Output of a DFT surrogate for materials that may not exist (not calculations)

With ML-r2SCAN meta-GGA, we obtain for Mg4Zr3Al2RuRh4 [R-3m, no. 166] a dip position in the reflection spectrum of 581 nm.
Calculations on Sr2Zn2Ga2Ge3 [Pmma] with ML-r2SCAN meta-GGA yield a dip position in the reflection spectrum of 604 nm.
With ML-r2SCAN meta-GGA, we obtain for Y7HgN2 [P6_3/mmc, no. 194] a dip position in the reflection spectrum of 502 nm.
With ML-r2SCAN meta-GGA, we obtain for Ba4Zn3Sn2Au3Se3 [P3m1, no. 156] a dip position in the reflection spectrum of 471 nm.